compound  space group  case  functional  result
tetragonal Sr2MgMoO6 (strontium magnesium molybdate)  #139  (1 0 1)-oriented surface, from the bulk band edges  ML-r2SCAN+U  valence band maximum below the vacuum level 4.62 eV
tetragonal Sc4As3Se(1 1 0)  #139  -  ML-r²SCAN  DFT-r2SCAN adsorption energy of atomic oxygen -0.36 eV